Estimated by a model fitted to DFT

{"compound": "wurtzite GaN", "system": "complex of Ca on the Ga site and interstitial Mn", "method": "estimated HSE06", "binding energy (positive if they attract) (Fermi level at the conduction band's bottom) [eV]": 0.38}
{"compound": "GaSb", "space_group": "F-43m", "system": "Be(i) carrying total charge +2, zinc-blende", "method": "ML-HSE06", "migration barrier [eV]": 0.5}
{"compound": "sinoite (Si2N2O)", "system": "Y in place of one Si atom paired with a V_O vacancy", "method": "ML-estimated HSE06", "remark": "shallow levels aren't counted", "+1/-1 thermodynamic level (from VBM) [eV]": 2.73}
{"compound": "zinc-blende GaAs", "system": "nearest-neighbor pair of a Li atom at an interstitial site and an extra, interstitial As atom", "method": "ML-HSE06", "neutral complex dissociation energy [eV]": 1.22}
{"compound": "Ga2O3", "system": "As_Ga + V_Ga complex [-1], β-phase", "method": "estimated r2SCAN", "diffusion barrier [eV]": 3.24}
{"compound": "α-quartz SiO2", "system": "Ag_Si substitution paired with C replacing a Si atom", "method": "estimated HSE06", "remark": "shallow levels aren't counted", "+1/0 level, VBM-referenced [eV]": 0.96}
{"compound": "wurtzite AlN", "system": "complex of Zn occupying one Al site and Zn on the Al sublattice at nearest-neighbour separation", "method": "ML-predicted HSE06", "remark": "shallow levels aren't counted", "-1/-2 thermodynamic level (from VBM) [eV]": 1.76}
{"compound": "SiGe, ordered as zinc blende (the real alloy is random)", "system": "As at a Si site paired with Se substituting for Ge", "method": "ML-predicted HSE06", "binding energy for E_F pinned at the valence band's top [eV]": -0.72}
{"compound": "monoclinic HfO2", "system": "substitutional N on the O sublattice paired with N replacing an O atom", "method": "ML-estimated HSE06", "binding energy of the +6 complex [eV]": 1.37}
{"compound": "wurtzite ZnO", "system": "F_i defect with the Ni_i defect as its nearest neighbour", "method": "surrogate HSE06", "energy released by the reaction F_i(-1) + Ni_i(+2) → F_i–Ni_i(+1) [eV]": 1.32}
{"compound": "SiC", "space_group": "F-43m", "system": "mobile interstitial N [+3], 3C", "method": "estimated r2SCAN", "activation energy for migration [eV]": 2.5}
{"compound": "α-Al2O3", "space_group": "R-3c", "system": "complex of an Y_Al substitution and zirconium in place of one aluminum atom", "method": "ML-predicted HSE06", "binding energy (positive if they attract) (Y_Al(0) + Zr_Al(-1) + e⁻ → Y_Al–Zr_Al(-2)) [eV]": 0.97}
{"compound": "zinc-blende InP", "system": "extra Cl atom between lattice sites as a nearest neighbour of the P vacancy", "method": "ML-predicted HSE06", "remark": "shallow levels aren't counted", "position of the +2/0 level above the VBM [eV]": 0.63}
{"compound": "ZnSe", "space_group": "F-43m", "system": "0 state of C_Se bound to a nearest-neighbour Se vacancy, zinc-blende", "method": "estimated HSE06", "hopping barrier for long-range diffusion [eV]": 2.04}
{"compound": "monoclinic ZrO2", "space_group": "P21/c", "system": "P on O's site next to Ta on Zr's site", "method": "ML-HSE06", "binding energy (positive if they attract) (Fermi level at mid-gap) [eV]": 0.58}
{"compound": "cubic AlAs", "system": "K-on-Al substitution and Re on the Al sublattice on neighbouring sites", "method": "ML-estimated HSE06", "binding energy (positive if they attract) (K_Al(0) + Re_Al(+2) → K_Al–Re_Al(+2)) [eV]": 0.41}
{"compound": "MgO", "space_group": "Fm-3m", "system": "1NN complex of Ca occupying one Mg site with interstitial N", "method": "estimated HSE06", "remark": "shallow levels aren't counted", "ε(0/-1) − E_V [eV]": 3.1}
{"compound": "bixbyite In2O3", "system": "complex of substitutional C on the In site and a single S atom replacing O at nearest-neighbour separation", "method": "ML-HSE06", "remark": "shallow levels aren't counted", "ε(+3/+1) − E_V [eV]": 1.49}
{"compound": "TiC", "space_group": "Fm-3m", "system": "Mg on the C site paired with a C vacancy, rock-salt", "method": "surrogate r2SCAN", "migration energy [eV]": 4.78}
{"compound": "quartz-type GeO2", "system": "first-neighbour pair formed by As substituting for Ge and the Mn-on-Ge substitution", "method": "ML-estimated HSE06", "binding energy evaluated at the conduction band's bottom [eV]": 0.01}
{"compound": "alpha-SnO", "space_group": "P4/nmm", "system": "Ag replacing a Sn atom paired with In replacing a Sn atom", "method": "surrogate HSE06", "remark": "shallow levels aren't counted", "thermodynamic -1/-2 level above the valence band [eV]": 0.45}
{"compound": "BN", "space_group": "P63/mmc", "system": "Cr migration by the interstitial mechanism, hexagonal, charge +2", "method": "ML-estimated HSE06", "kinetic barrier to long-range diffusion [eV]": 0.36}
{"compound": "diamond-cubic Ge", "system": "Sb on Ge's site next to interstitial Li", "method": "ML-HSE06", "binding energy (positive if they attract) (Sb_Ge(+1) + Li_i(+1) + 2 e⁻ → Sb_Ge–Li_i(0)) [eV]": -0.08}
{"compound": "garnet Y3Al5O12", "system": "mobile interstitial Zr [+2]", "method": "estimated r2SCAN", "hopping barrier for long-range diffusion [eV]": 1.3}